Surrogate-model predictions

Formula & Functional & W_sep [J/m^2] \\
\hline
Fm-3m ScN(100) on P21/m V2O5(001) & estimated r2SCAN+rVV10 & 1.09 \\